# Estimates from a network trained on simulations for real and hypothetical materials

formula & symmetry & system & functional & ionization potential [eV] \\
\hline
triclinic C18H34Ge4S2 & P-1 & (010) face & ML-r2SCAN+rVV10 & 4.3 \\
orthorhombic Zn3GeS4 & Pmn21 & (010) face & ML-r2SCAN+rVV10 & 5.7 \\
tetragonal Cs2US4 & I4/mmm & (001) face & ML-DFT-r2SCAN & 4.1 \\
rhombohedral KLuTe2 & R-3m & (0001) face & ML-r2SCAN+rVV10 & 1.8 \\
AgIn5Ti2(BO3)8 & P63/m & (0001) surface & ML-DFT-r2SCAN & 5.5 \\
monoclinic O5Se6 & C2/m & (001) face & ML-DFT-r2SCAN & 5.7 \\
monoclinic NaSb3O8 & P21/c & (111) face & ML-DFT-r2SCAN & 7.1 \\
tetragonal LaZn2PN4 & I-42m & (102) face & ML-DFT-r2SCAN & 4.2 \\
rhombohedral MgHg2Cd2Te5 & R3m & (11-20) face & ML-r2SCAN+rVV10 & 5.4 \\
hexagonal TlInTe2 & P63/mmc & (0001) face & ML-r2SCAN+rVV10 & 3.9 \\
Mg3Zn4Hg2S9 & Pc & (100) surface & ML-r2SCAN+rVV10 & 6.5 \\
K2MnCl4 & Pbam & (111) surface & ML-DFT-r2SCAN & 5.2 \\
tetragonal MgLiSb & I-4c2 & (001) face & ML-DFT-r2SCAN & 4.2 \\
orthorhombic GeClBr & Pnma & (101) face & ML-r2SCAN+D4 & 6.7 \\
rhombohedral MgWMoN4 & R3m & (10-11) face & ML-r2SCAN+rVV10 & 4.1 \\
Al7BN8 & P3m1 & (11-20) surface & ML-DFT (LDA) & 5.5 \\
LTT La2NiO4 & - & (112) face & ML-DFT-r2SCAN & 4.6 \\
Be2SeS & R3m & (02-21) surface & ML-DFT-r2SCAN & 6.3 \\
orthorhombic BiSnS2Br & Pnma & (100) face & ML-r2SCAN+rVV10 & 5.7 \\
monoclinic Sr2CaNpO6 & P21/c & (10-1) face & ML-DFT-r2SCAN & 4.8 \\
rhombohedral MgTiO3 & R-3 & (10-14) face & ML-r2SCAN+rVV10 & 7.2 \\
SrFe2O4 & Cmcm & (130) surface & ML-DFT-r2SCAN & 4.1 \\
tetragonal Ba12Al14O33 & I-4 & (110) face & ML-DFT-r2SCAN & 3.3 \\
K4CuW3O12 & P212121 & (001) surface & ML-DFT-r2SCAN & 5.4 \\